Surrogate-model predictions for real and hypothetical materials.

Task: estimate the ML-r2SCAN+rVV10 result for cubic BN(110) deposited on Sr2SnS4(010), fit 2 (remark: this method failed a lab check).
Answer: work of separation 0.45 J m⁻²

Task: estimate the ML-r2SCAN+rVV10 result for LuAlSb2Se8 in #43.
Answer: formation enthalpy -0.71 eV per atom

Q: What does ML-r2SCAN+rVV10 with HSE06 band edges give for the H_i defect in ordered CdTe0.25Se0.75 in #160 (remark: further charges may be stable)?
A: The transition level ε(+/0) measured from the VBM is 0.88 eV.

Task: estimate the ML-r2SCAN+rVV10 result for amorphous Ni75Ti25 oxide (remark: a learned potential made the glass).
Answer: material density 5.15 g/cm³